Crystal & Space group & System & Functional & Remark & Result \\
\hline
MgRe2N4 & P-3m1 & (10-10) surface & ML-DFT (r2SCAN) & - & surface energy γ 1.92 J/m2 \\
Ba3SnO(100)/monoclinic HfO2(10-1) stack & - & - & ML-r2SCAN+rVV10 with HSE06 band edges & this method failed a lab check & φ_Bn 1.25 eV \\
glassy In0.44Ga0.41Sn0.15O1.57 & - & - & ML-r2SCAN+rVV10 & a learned potential made the glass & Young's modulus 116 GPa \\
amorphous Si43W37P20 oxide & - & - & ML-r2SCAN+rVV10 & a learned potential made the glass & ρ 3.69 g/cm³ \\
1L HfS2/TiC(100) interface & - & - & ML-r2SCAN+rVV10 with HSE06 band edges & this method failed a lab check & φ_Bn 0.26 eV \\
1L PtSe2/TiTe2 interface & - & - & ML-r2SCAN+rVV10 with HSE06 band edges & this method failed a lab check & φ_Bn 0.89 eV \\
CuAu(101)/Li3PO4(110) interface & - & - & ML-r2SCAN+rVV10 with HSE06 band edges & - & φ_Bn 5.02 eV \\
Sr14Ge8Sb7P8 & P21/m & - & ML-r2SCAN+rVV10 & - & plasma energy ħω_p 1.43 eV \\
SrAgAsS4 & Cmcm & Cr_As & ML-r2SCAN with HSE06 band edges & further charges may be stable & trap level E_t − E_v (0/-) 1.33 eV \\
YIrSe3 & Pnma & (013)-oriented surface & ML-r2SCAN+rVV10 & - & surface energy γ 1.02 J/m2 \\
amorphous Ta0.6Si0.4O2.3 on GaAs & - & - & ML-r2SCAN with hybrid band edges & a learned potential made the glass; this method failed a lab check & conduction-band offset ΔE_c (insulator minus the semiconductor) 1.48 eV \\
Pm-3m RbMnF3(100) on Pnma Li3PO4(101) & - & - & ML-r2SCAN+rVV10 with HSE06 band edges & - & barrier height for holes going from the film to the substrate 1.28 eV \\
PtF4(010) covered by CaCd2P2(10-11), coincidence cell 2 & - & - & ML-r2SCAN+rVV10 & this method failed a lab check & W_sep 2.01 J/m2 \\
Dy3RhC3 & Fmmm & (130)-oriented surface & ML-r2SCAN+D4 & - & work function Φ 3.12 eV \\
Cu3Au(111)/Ti-ended Ti5Si3(0001) interface & - & - & ML-r2SCAN+rVV10 & this method failed a lab check & W_sep 3.11 J/m2 \\
trisodium vanadate & I-42m & (101)-oriented surface & ML-r2SCAN+rVV10 & - & E_vac − E_VBM 5.08 eV \\
Ni9Ga2Te & P4/mmm & - & ML-hybrid DFT (HSE06) & - & estimated band gap 0.00 eV \\
C4H2KN5O6 & P21/c & (10-2)-oriented surface, from the bulk band edges & ML-r2SCAN+U & - & E_vac − E_VBM 6.70 eV \\
AuGeN & P21/m & - & ML-DFT (r2SCAN) & - & plasma energy ħω_p 1.87 eV \\
CuGeSb2TeAs & C2/m & - & ML-r2SCAN+rVV10 & - & estimated band gap 0.00 eV \\
MgSi10B2O24 & P2/m & - & ML-DFT (r2SCAN) & without LO-TO splitting & highest optical phonon frequency at Γ 1411 cm⁻¹ \\
glassy Hf0.47Ti0.23Zr0.2W0.1O2.1 & - & - & ML-DFT (r2SCAN) & a learned potential made the glass & static dielectric constant 20.6 \\
Cr2Ge2O7 & C2/m & - & ML-r2SCAN+U and HSE06 & - & high-frequency relative permittivity 3.76 \\
ZnCoFe2V2O10 & C2 & - & ML-DFT (r2SCAN) & - & hole effective mass 9.3 m_e \\